{"formula": "a-PrYO3 in contact with 4H-SiC", "xc": "ML-r2SCAN with hybrid band edges", "remark": "a learned potential made the glass; this method failed a lab check; 4f levels left out", "electron barrier [eV]": -0.14}
{"formula": "a-Sc0.6Zr0.4O1.7 in contact with SiGe3", "xc": "ML-r2SCAN with hybrid band edges", "remark": "a learned potential made the glass; this method failed a lab check", "electron barrier [eV]": 2.13}
{"formula": "amorphous Dy2Si2O7 on GaN", "xc": "ML-r2SCAN with hybrid band edges", "remark": "a learned potential made the glass; this method failed a lab check; 4f levels left out", "electron barrier [eV]": 2.78}
{"formula": "a-Be0.9Y0.1O1.05 in contact with InGaAs2", "xc": "ML-r2SCAN with hybrid band edges", "remark": "a learned potential made the glass; this method failed a lab check", "electron barrier [eV]": 3.81}
{"formula": "a-TbDyO3 in contact with GaN", "xc": "ML-r2SCAN with hybrid band edges", "remark": "a learned potential made the glass; this method failed a lab check; 4f levels left out", "electron barrier [eV]": 1.24}
{"formula": "amorphous Hf0.7Sn0.3O1.71Mg0.19 on 4H-SiC", "xc": "ML-r2SCAN with hybrid band edges", "remark": "a learned potential made the glass; this method failed a lab check", "electron barrier [eV]": -0.13}
{"formula": "a-Sc0.7Mg0.3O0.82N0.35 in contact with GaN", "xc": "ML-r2SCAN with hybrid band edges", "remark": "a learned potential made the glass; this method failed a lab check", "electron barrier [eV]": 1.04}
{"formula": "a-Ho0.5Mg0.5O1.07N0.12 in contact with GaN", "xc": "ML-r2SCAN with hybrid band edges", "remark": "a learned potential made the glass; this method failed a lab check; 4f levels left out", "electron barrier [eV]": 1.01}
{"formula": "a-Ge0.9Mg0.1O1.9 in contact with InGaAs2", "xc": "ML-r2SCAN with hybrid band edges", "remark": "a learned potential made the glass; this method failed a lab check", "electron barrier [eV]": 1.58}
{"formula": "a-Ti0.9Zn0.1O1.38N0.35 in contact with InAs", "xc": "ML-r2SCAN with hybrid band edges", "remark": "a learned potential made the glass; this method failed a lab check", "electron barrier [eV]": 1.70}
{"formula": "a-Hf0.7Zr0.3S2 in contact with GaN", "xc": "ML-r2SCAN with hybrid band edges", "remark": "a learned potential made the glass; this method failed a lab check", "electron barrier [eV]": 0.84}
{"formula": "a-B0.8Hf0.2O1.37N0.15 in contact with InP", "xc": "ML-r2SCAN with hybrid band edges", "remark": "a learned potential made the glass; this method failed a lab check", "electron barrier [eV]": 4.03}